Machine-learning estimates, not calculations

NbP(001) on a KErTe2(11-20) substrate by ML-estimated r2SCAN+rVV10 (remark: this method failed a lab check: work of separation) -> work of separation 1.6 J/m²
ZrSi(010) on a GeSe(001) substrate by ML-estimated r2SCAN+rVV10 (remark: this method failed a lab check: work of separation) -> work of separation 0.8 J/m²
K(110) on a Zr2Se(010) substrate by ML-estimated r2SCAN+rVV10 -> work of separation 0.8 J/m²
Al(110) on a ZnGeP2(101) substrate by ML-estimated r2SCAN+rVV10 (remark: this method failed a lab check: work of separation) -> work of separation 1.4 J/m²